Within ML-DFT (r2SCAN), a neutral vacancy on the Co sublattice in intermetallic NbCo7 (space group P-6m2, no. 187) (Co-rich) is found to have a defect formation energy of 1.42 eV. Within ML-DFT (r2SCAN), a neutral Al vacancy in Au2NiAl3 (space group P63/mmc) (Al-rich) is found to have a defect formation energy of 1.32 eV. Within ML-DFT (r2SCAN), a neutral vacancy on the Ti sublattice in CaCuTi4O10 (calcium copper titanium oxide) (space group P4/ncc, no. 130) (Ti-rich) is found to have a defect formation energy of 12.58 eV. Within ML-r2SCAN+rVV10, a neutral vacancy on the Te sublattice in CaCuScTeSe2 (space group Cmcm, no. 63) (Te-rich) is found to have a defect formation energy of 2.76 eV. A neutral Bi vacancy in BiB3O6 (space group Pca21) (Bi-rich) was studied in ML-DFT (r2SCAN), where its defect formation energy equals 7.68 eV. Within ML-DFT (r2SCAN), a neutral N vacancy in Ti8Se2N (space group C2/m) (N-rich) is found to have a defect formation energy of 4.19 eV. A neutral lattice vacancy in face-centered cubic Hf (Hf-rich) was studied in ML-DFT (r2SCAN), where its defect formation energy equals 2.08 eV. Within ML-DFT (r2SCAN), a neutral vacancy on the P sublattice in K2NaInP2 (potassium sodium indium phosphide) (space group Ibam, no. 72) (P-rich) is found to have a defect formation energy of 2.47 eV. Within ML-DFT (r2SCAN), a neutral C vacancy in Pt7C (space group P-43m) (C-rich) is found to have a defect formation energy of -0.44 eV. A neutral vacancy on the Zn sublattice in intermetallic Zn2Mn5Ga (space group Pbam, no. 55) (Zn-rich) was studied in ML-DFT (r2SCAN), where its defect formation energy equals 1.59 eV. Within ML-DFT (r2SCAN), a neutral V vacancy in HfVN2 (space group P4/mmm) (V-rich) is found to have a defect formation energy of 1.38 eV. Within ML-hybrid DFT (HSE06), a neutral vacancy on the O sublattice in Li2Cd(CO3)2 (space group R-3, no. 148) (O-rich) is found to have a defect formation energy of 4.34 eV. Within ML-DFT (r2SCAN), a neutral vacancy on the Sb sublattice in Al6SiGeSb8 (space group Cmme, no. 67) (Sb-rich) is found to have a defect formation energy of 2.68 eV. A neutral vacancy on the O sublattice in Ba7Zr(BO3)6 (space group R-3, no. 148) (O-rich) was studied in ML-DFT (r2SCAN), where its defect formation energy equals 6.24 eV. A neutral vacancy on the O sublattice in LiFeO (lithium iron oxide) (space group I4/mmm, no. 139) (O-rich) was studied in ML-DFT (r2SCAN), where its defect formation energy equals 5.37 eV. Within ML-DFT (r2SCAN), a neutral vacancy on the N sublattice in Ra2Y2MgN2 (radium yttrium magnesium nitride) (space group Pmc2_1, no. 26) (N-rich) is found to have a defect formation energy of 3.25 eV. A neutral S vacancy in Cu2HgTiS4 (space group P-42m) (S-rich) was studied in ML-r2SCAN+rVV10, where its defect formation energy equals 2.23 eV. A neutral vacancy on the Mn sublattice in Mn2BiSb (manganese bismuth antimonide) (space group P4mm, no. 99) (Mn-rich) was studied in ML-DFT (r2SCAN), where its defect formation energy equals 0.36 eV. A neutral vacancy on the Te sublattice in InSb3Te6 (space group R-3m, no. 166) (Te-rich) was studied in ML-DFT (r2SCAN), where its defect formation energy equals 1.15 eV. A neutral vacancy on the Se sublattice in Ba2Mg3Zn2Cd3Se10 (space group P6_3/mcm, no. 193) (Se-rich) was studied in ML-r2SCAN+rVV10, where its defect formation energy equals 2.61 eV. Within ML-DFT (r2SCAN), a neutral vacancy on the Zr sublattice in intermetallic ScZrCu3 (space group C2/m, no. 12) (Zr-rich) is found to have a defect formation energy of 2.43 eV. Within ML-DFT (r2SCAN), a neutral vacancy on the N sublattice in Al2N3H3 (space group Cmc2_1, no. 36) (N-rich) is found to have a defect formation energy of 3.94 eV. A neutral vacancy on the Pd sublattice in Pd3Te2 (palladium telluride) (space group Cmcm, no. 63) (Pd-rich) was studied in ML-DFT (r2SCAN), where its defect formation energy equals 0.35 eV. Within ML-DFT (r2SCAN), a neutral Rh vacancy in Sr3Rh4Zn13 (space group Pm-3n) (Rh-rich) is found to have a defect formation energy of 1.68 eV. Within ML-DFT (r2SCAN), a neutral Ca vacancy in CaAlSn5 (space group Cmc21) (Ca-rich) is found to have a defect formation energy of 2.49 eV. Within ML-DFT (r2SCAN), a neutral Y vacancy in Y3SnZr (space group Pm-3m) (Y-rich) is found to have a defect formation energy of 1.09 eV. Within ML-DFT (r2SCAN), a neutral vacancy on the Mn sublattice in intermetallic Ti2Nb3Mn4 (space group C2/m, no. 12) (Mn-rich) is found to have a defect formation energy of 1.98 eV. A neutral vacancy on the Ni sublattice in Y2Ni3Si5 (yttrium nickel silicide) (space group Ibam, no. 72) (Ni-rich) was studied in ML-DFT (r2SCAN), where its defect formation energy equals 2.01 eV. A neutral vacancy on the Ir sublattice in intermetallic ScTaIr6 (space group P4/mmm, no. 123) (Ir-rich) was studied in ML-DFT (r2SCAN), where its defect formation energy equals 2.56 eV. A neutral vacancy on the Zn sublattice in ScSi6Zn6 (space group P6/mmm, no. 191) (Zn-rich) was studied in ML-DFT (r2SCAN), where its defect formation energy equals 0.37 eV. Within ML-DFT (r2SCAN), a neutral vacancy on the O sublattice in NaBe2BO4 (space group I-42m, no. 121) (O-rich) is found to have a defect formation energy of 7.03 eV. Within ML-DFT (r2SCAN), a neutral Zr vacancy in Zr6Rh7Sc16 (space group Fm-3m) (Zr-rich) is found to have a defect formation energy of 1.99 eV.